{"compound": "InTe6Br3", "space_group": "R-3c", "method": "ML-r²SCAN+rVV10", "estimated E_g^dir [eV]": 1.23}
{"compound": "vacancy-ordered double perovskite NbCs₂Cl₆", "method": "ML-GW (G₀W₀@r²SCAN)", "estimated E_g^dir [eV]": 1.81}
{"compound": "tetragonal Li₂MoO₄ (lithium molybdate)", "space_group": "I4̄2d, tetragonal", "method": "ML-HSE06", "estimated E_g^dir [eV]": 5.84}
{"compound": "Na3OsH7", "space_group": "P42/mnm", "method": "ML-r²SCAN", "estimated E_g^dir [eV]": 3.05}
{"compound": "Sn2PPb2O3F11", "space_group": "P1", "method": "ML-HSE06", "estimated E_g^dir [eV]": 5.29}
{"compound": "triclinic C₁₈H₃₀Ag₆N₄O₁₈S₂", "space_group": "P1̄, triclinic", "method": "ML-r²SCAN+rVV10", "estimated E_g^dir [eV]": 2.17}
{"compound": "monoclinic RhP₃O₉", "space_group": "Cc, monoclinic", "method": "ML-HSE06", "estimated E_g^dir [eV]": 4.12}
{"compound": "trigonal VTa₂Ba₃O₉", "space_group": "P3̄m1, trigonal", "method": "ML-HSE06", "estimated E_g^dir [eV]": 1.92}
{"compound": "monoclinic HgRbAt₃", "space_group": "C2/c, monoclinic", "method": "ML-HSE06", "estimated E_g^dir [eV]": 1.64}
{"compound": "monoclinic Si₅C₂As₄", "space_group": "Cm, monoclinic", "method": "ML-HSE06", "estimated E_g^dir [eV]": 1.25}
{"compound": "YVCr5O8", "space_group": "P21/m", "method": "ML-r²SCAN+U", "estimated E_g^dir [eV]": 0.95}
{"compound": "hexagonal ordered InTe₀.₅Se₀.₅", "space_group": "P6̄m2, hexagonal", "method": "ML-r²SCAN+rVV10", "estimated E_g^dir [eV]": 0.40}